Learned estimates of DFT results for known or invented materials (not first-principles results):

compound	theory	remark	adhesion energy Wad (capped at twice the metal's surface energy) [J m⁻²]
PbF2(111)/TiAl(101) interface	ML-r²SCAN+rVV10	this method failed a lab check	1.15
SrF2(110)/Cu(111) interface	ML-r²SCAN+rVV10	this method failed a lab check	0.462
NbSi2(0001)/Ni(111) interface	ML-r²SCAN+rVV10	this method failed a lab check	4.81
MoC(10−10)/Ir(001) interface	ML-r²SCAN+rVV10	this method failed a lab check	5.8
Zn(0001) on CoSi(110) (FeSi structure)	ML-r²SCAN+rVV10	this method failed a lab check	1.13
HfSi2(101)/Ir(111) interface	ML-r²SCAN+rVV10	this method failed a lab check	4.29
YF3(111)/Sr(001) interface	ML-r²SCAN+rVV10	this method failed a lab check	0.64
V2O5(001)/Na(110) interface	ML-r²SCAN+rVV10	this method failed a lab check	0.60
K(110) on NbB(111) (CrB structure)	ML-r²SCAN+rVV10	this method failed a lab check	0.261
Cu(111) on Si3N4(10−10) (β-silicon nitride structure)	ML-r²SCAN+rVV10	this method failed a lab check	1.93
Cu(111) on PbF2(111) (fluorite structure)	ML-r²SCAN+rVV10	this method failed a lab check	0.65
Cu(111) on Mo-ended Mo2B(001) (CuAl2 structure)	ML-r²SCAN+rVV10	this method failed a lab check	3.75
LiAlO2(100)/CuPd(110) interface	ML-r²SCAN+rVV10	this method failed a lab check	0.70
CuPd(110) on LiTaO3(11−20) (lithium niobate structure)	ML-r²SCAN+rVV10	this method failed a lab check	1.20
LiAlO2(100)/Pt3Sn(111) interface	ML-r²SCAN+rVV10	this method failed a lab check	0.61
Ag(001) on Al-ended Nb2AlC(0001) (211 MAX structure)	ML-r²SCAN+rVV10	this method failed a lab check	2.63
rutile-structured TiO2(101)/La(001) interface	ML-r²SCAN+rVV10	this method failed a lab check	1.71
NiGe(210)/Sr(001) interface	ML-r²SCAN+rVV10	this method failed a lab check	0.84
CdF2(111)/Pb(111) interface	ML-r²SCAN+rVV10	this method failed a lab check	0.457
Ti(0001) on AlF3(01−12) (rhombohedral trifluoride structure)	ML-r²SCAN+rVV10	this method failed a lab check	1.38
Nb2O5(111)/Tl(0001) interface	ML-r²SCAN+rVV10	this method failed a lab check	0.498
OsB2(110)/Pt(111) interface	ML-r²SCAN+rVV10	this method failed a lab check	4.16
corundum-structured Ga2O3(0001)/TiAl(101) interface	ML-r²SCAN+rVV10	this method failed a lab check	2.01
ZnTiO3(0001)/Pt(111) interface	ML-r²SCAN+rVV10	this method failed a lab check	1.13
Pt2Si(112)/Rh(001) interface	ML-r²SCAN+rVV10	this method failed a lab check	4.16
ZnF2(100)/Pb(111) interface	ML-r²SCAN+rVV10	this method failed a lab check	0.288
α-cristobalite-structured SiO2(101)/Be(0001) interface	ML-r²SCAN+rVV10	this method failed a lab check	0.224
Al(001) on ZrO2(110) (polar orthorhombic hafnia structure)	ML-r²SCAN+rVV10	this method failed a lab check	1.39
Sb(0001) on C-ended MoC(0001) (tungsten carbide structure)	ML-r²SCAN+rVV10	this method failed a lab check	0.59
LiF(110)/CuZn(110) interface	ML-r²SCAN+rVV10	this method failed a lab check	0.487
β-gallia-structured Al2O3(100)/Ga(010) interface	ML-r²SCAN+rVV10	this method failed a lab check	0.320
β-gallia-structured Ga2O3(010)/V(110) interface	ML-r²SCAN+rVV10	this method failed a lab check	3.77